{"compound": "TiAl on GaSb(110)", "method": "ML-DFT-r2SCAN", "interfacial energy γ [J m⁻²]": 0.7}